A fitted model's guesses for known or invented materials

At the ML-DFT-r2SCAN level, Sr2Ni3PdSn4 (P-4m2) shows a plasma frequency of 4.51 eV.
According to ML-DFT-r2SCAN, Y3Cu4Sn2Si2 (Immm) has a plasma frequency of 3.12 eV.
According to ML-DFT-r2SCAN, amorphous W34Sb15Se32Ba19 (remark: a learned potential made the glass) has an ε_s of 18.1.
According to ML-r2SCAN+U, CeBi2O4Te (P4/mmm) has an estimated bandgap of 0.26 eV.
According to ML-DFT-r2SCAN, La4ZnSi3O13 (P63) has a κ_L (avg., isotopically pure, 300 K, r2SCAN-BTE) of 1.40 W/m·K.
According to ML-r2SCAN, quasi-harmonic to first order, TaGaO2 (R-3m) has a r2SCAN-calculated average linear thermal expansivity at room temperature of 8.1 ppm/K.
At the ML-DFT-r2SCAN level, SrRh2SnBi (P4/nmm) shows an estimated bandgap of 0.00 eV.
At the ML-r2SCAN with hybrid band edges level, an a-NTaO4/GaN gate stack (remark: a learned potential made the glass; this method failed a lab check) shows a conduction band offset (NTaO4 relative to GaN) of 1.12 eV.
At the ML-DFT-HSE06 level, KSc3Te2 (C2/c) shows an estimated bandgap of 0.00 eV.
According to an ML model of a learned potential, amorphous Si59Ta41 oxynitride with 26% N has a ρ of 4.64 g/cc.
According to ML-DFT-r2SCAN, a (103)-oriented surface of Er2Rh5In9 (I4/mmm) has an adsorption energy E_ads of O at the r2SCAN level of -1.53 eV.
According to ML-DFT-r2SCAN, Ag2ZrSb (R3m) has a B_0 of 99 GPa.
According to ML-DFT-r2SCAN, AgTiTe3 (P21/m) has a heat of formation of -0.46 eV per atom.
At the ML-DFT-r2SCAN level, the crystalline V/a-HfSiO4 interface, with 7 interfacial O atoms per nm² (remark: a learned potential made the glass; this method failed a lab check) shows an effective work function of the metal on the dielectric of 4.29 eV.
According to ML-r2SCAN+rVV10 with HSE06 band edges, Si on Te's site in AgAlTe2 (Amm2) (in the growth that favours it most) (remark: further charges may be stable) has a ΔH_f (E_F = E_VBM + E_g/2) of 2.02 eV.
According to ML-DFT-HSE06, a substitutional Br impurity at the O site (Br_O) in KRbNiO2 (Ibca) (remark: further charges may be stable) has a transition level ε(0/−) measured from the VBM of 2.82 eV.